| compound | space group | system | functional | remark | result |
|---|---|---|---|---|---|
| SrCuSbOSe2 | P2_1/m, no. 11 | selenium-site chlorine, at the chemical potential limit most favorable to the defect | ML-r2SCAN with HSE06 band edges | further charges may be stable | defect formation energy of the +1 charge state for E_F at the valence band edge 0.26 eV |
| CsAcTa2O7 | P1, no. 1 | - | ML-r2SCAN and HSE06 | - | birefringence magnitude 0.118 |